Rough figures, taken from calculations and perturbed at random.

For interstitial nitrogen diffusion in θ-Al2O3 (q=-1), the approximate r²SCAN upper bound on the migration barrier in the (2 0 -1) plane is about 2.07 eV.
At the approximate r²SCAN level, the upper bound on the migration barrier in the (0 0 1) plane for interstitial fluorine diffusion in θ-Al2O3 (q=-1) is 1.56 eV.
The upper limit of the migration energy for three-dimensional diffusion that approximate r²SCAN assigns to interstitial silver diffusion in α-quartz GeO2 (q=+1) is 0.8 eV.
Approximate r²SCAN | interstitial potassium diffusion in rutile TiO2 (q=+1) | upper limit of the migration energy for three-dimensional diffusion | about 2.1 eV
Method: approximate r²SCAN; property: upper limit of the migration energy for three-dimensional diffusion; structure: Mn migration by the vacancy mechanism in TaN (P-6m2, WC-type, on Ta's site, paired with a vacancy of Ta); value: 4.1 eV.
Next is interstitial manganese diffusion in β-Ga2O3 (q=+3, unpaired electrons: 4), where approximate r²SCAN puts the upper limit of the migration energy for three-dimensional diffusion at about 1.18 eV.
Evaluating the upper limit of the migration energy for three-dimensional diffusion for the copper–vacancy pair moving on the nickel sublattice in orthorhombic NiSi with approximate r²SCAN gives about 2.9 eV.
Turning to In migration by the vacancy mechanism in BeO (P63mc, wurtzite, on Be's site, paired with a vacancy of Be, charge -1), the approximate r²SCAN upper limit of the migration energy for three-dimensional diffusion amounts to 2.32 eV.
What does approximate r²SCAN give for the upper limit of the migration energy for three-dimensional diffusion of interstitial lanthanum diffusion in ordered ferroelectric HfZrO4 (q=+3) (remark: r2SCAN's barrier changed by -0.43 eV from the smaller supercell to the larger, so it may not be converged in the cell's size; In r2SCAN a form with the displaced host atom further from the guest, or the host further rearranged, lies up to 0.4 eV below the lowest compact form; The r2SCAN search in 96 sites also met a path whose top is at only about 2.9 eV; The lowest form's or the saddle's largest moves, in the smaller cell and then in HSE06, add up to over 0.8 Å, so HSE06's value is less sure)? 4.01 eV.
Next is interstitial calcium diffusion in ordered crystalline InGaZnO4 (q=+2), where approximate r²SCAN puts the upper bound on the migration barrier in the (1 0 -1) plane at about 2.01 eV.
Checked the approximate r²SCAN upper limit of the migration energy for three-dimensional diffusion for interstitial tin diffusion in hexagonal La2O3 (q=+4) and got about 2.68 eV.
For the upper limit of the migration energy for three-dimensional diffusion of interstitial indium diffusion in monoclinic ZrO2 (q=+3), approximate r²SCAN yields 1.80 eV.
Approximate r²SCAN predicts the upper limit of the migration energy for three-dimensional diffusion for N migration by the interstitial mechanism in MoS2 (P63/mmc, bulk 2H, charge -1) to be about 2.9 eV.
Entry for Cu migration by the interstitial mechanism in ZrO2 (P21/c, monoclinic, charge +1): approximate r²SCAN upper limit of the migration energy for three-dimensional diffusion = 2.40 eV.
